Estimated by a model fitted to DFT

BaZrO₃ (100)/CaHBr (001) was studied in ML-predicted r2SCAN+rVV10, where its interface separation energy equals 0.3 J/m2.